Estimates, from a fitted model

For each compound: ML-estimated energy gap [electronvolts]; ML-estimated mean atomic volume [Å³/atom]; ML-estimated enthalpy of formation [eV/at.]
P0.4As1.6Te3 = 0.71 28.0 -0.03
Ba2B5BrO9 = 5.9 13.35 -2.88
K2Sn2Cd3S8 = 2.5 27.0 -0.85
orthorhombic KPrCdTe3 (space group Cmcm) = 1.8 35.4 -1.20
Hf3Tl4Se14 = 1.1 27.1 -0.77
Ge0.76O0.24 = 0.9 19.38 -0.52
Ba2Co2O5 = 1.0 14.79 -2.10
CaCe2Se4 = 1.9 26.5 -2.23
InHg4As1.1Br4.9 = 2.2 30.4 -0.57
cubic Rb2SnBr5.59I0.41 (space group Fm-3m) = 2.4 35.1 -1.40
Na6PS5I = 3.2 24.1 -1.19
Ca2CoRuO6 = 0.71 11.07 -2.14
PrSiAgS4 = 3.0 22.0 -1.31
RbScZnS3 = 2.7 23.5 -1.69
Tl2W0.9Mo0.1O4 = 3.3 19.14 -1.64
Cd0.7Hg0.3Te = 0.73 33.5 -0.40
Tb0.0335Ir0.6365S2 = 1.6 16.84 -0.51
Sr2.85Ca0.15Ti2O7 (space group I4/mmm) = 3.4 12.84 -3.41
Fe0.15Cu1.77O0.78N0.3 = 1.6 12.21 -0.40
Cd0.08Mg3.92Se3S = 4.2 20.5 -1.55
Br6HfHg3Se2 = 2.4 30.3 -0.89
EuMnS4Sn = 1.8 24.1 -1.23
Ta0.75V0.25O0.89N = 1.8 10.86 -1.95
Al0.5In0.5TeRu = 0.55 21.5 -0.40